Estimates for ideal, clean interfaces

Q: What does ML-r2SCAN+rVV10 give for a MgBr2(0001)/TlErS2(0001) stack?
A: The W_sep is 0.16 J/m2.

Q: What does ML-r2SCAN+rVV10 give for a PbSe(100)/Ba2ZnN2(101) stack?
A: The W_sep is 0.74 J/m2.

Q: What does ML-r2SCAN+rVV10 give for a Fe(110)/KH(100) stack (remark: this method failed a lab check: work of separation)?
A: The W_sep is 0.38 J/m2.

Task: estimate the ML-r2SCAN+rVV10 result for a MoB(001)/PmPo(100) stack.
Answer: W_sep 2.14 J/m2